Rb2LuScS4 (P-3m1); ML-r2SCAN+rVV10 shifted to the HSE06 gap; direct optical absorption onset E_onset at 1 μm⁻¹ 3.7 eV